Surrogate-model predictions

With ML-hybrid DFT (HSE06), we obtain for a pair made of an interstitial vanadium atom and Hf-site Sr in m-HfO₂ (remark: shallow levels aren't counted) a (2-/3-) level relative to the valence band maximum of 5.36 eV.

With estimated HSE06, we obtain for one Sn atom in place of a host Al atom immediately neighbouring Ag occupying one Al site in corundum (Al2O3) a binding energy for all-neutral constituents of 5.35 eV.

Calculations on a single Zn atom replacing Si in the first coordination shell of substitutional Be on the C site in 4H-SiC with ML-estimated HSE06 yield a binding energy (Fermi level at mid-gap) of 0.34 eV.

With ML-predicted HSE06, we obtain for Pt_int with charge +1 in silicon a migration barrier of 0.52 eV.

Calculations on a single Li atom replacing Ti paired with the Lu-on-Ti substitution at nearest-neighbour distance in rutile TiO2 in P42/mnm with surrogate HSE06 yield a binding energy (positive if they attract) (Li_Ti(-1) + Lu_Ti(+1) → Li_Ti–Lu_Ti(0)) of 0.69 eV.

With estimated HSE06, we obtain for substitutional W on the Ga sublattice diffusing with a Ga vacancy [-2] in GaAs (zinc-blende) an energy barrier for diffusion (excluding formation) of 2.31 eV.

Calculations on one Mg atom in place of a host Si atom and Ca at a site normally held by Si on neighbouring sites in low quartz (SiO2) with estimated HSE06 (remark: shallow levels aren't counted) yield a ε(0/-1) above the valence band maximum of 2.96 eV.

Calculations on a complex of a Be_i interstitial and a Be_i interstitial in wurtzite GaN with ML-estimated HSE06 (remark: shallow levels aren't counted) yield a (+4/+2) level measured from the valence band maximum of 2.53 eV.